Learned estimates of DFT results (not simulated directly)

Compound, Space group, System, Theory, Remark, Result
"Si₄₀C₅₄H₆ glass (at.%, 2.788 g/cc)", -, -, ML-r²SCAN+rVV10, a learned potential made the glass, modulus of elasticity in tension 293 GPa
In0.25Al0.4375Ga0.3125N/Al0.3125Ga0.6875N on ZnO(10−10), -, -, ML-HSE06 + spin-orbit coupling, this method failed a lab check, band offset CBM(Al₀.₃₁₂₅Ga₀.₆₈₇₅N) − CBM(In₀.₂₅Al₀.₄₃₇₅Ga₀.₃₁₂₅N) 0.44 eV
intermetallic CoPd₇ (105), #139, -, ML-DFT-r2SCAN, -, work function φ 4.95 eV
PbFCl-type BaHBr(001) on a tetragonal Ba₃In₂O₆(001) substrate, -, -, ML-r²SCAN+rVV10, this method failed a lab check, ideal work of separation (W_sep) 0.33 J/m^2
(Sc₂O₃)₀.₃₇₆(SiO₂)₀.₄(Y₂O₃)₀.₁₅₂(Al₂O₃)₀.₀₇₂ glass, -, -, ML-r²SCAN with HSE06's shift, a learned potential made the glass; this method failed a lab check, estimated optical band gap (Tauc) 5.79 eV
In7AlSb8, F-43m, "Al and In on each other's sites, charge: 0", ML-r²SCAN+rVV10, -, total energy change on exchanging the positions of two nearby atoms -0.10 eV
ordered In₀.₂₅Ga₀.₇₅N, #8, interstitial hydrogen atom, ML-r²SCAN with HSE06 band edges, further charges may be stable, (+1/0) defect level above the top of the valence band 2.15 eV
HfZr₅C₃ (hafnium zirconium carbide), #12, (010) slab, ML-DFT-r2SCAN, -, work function φ 3.18 eV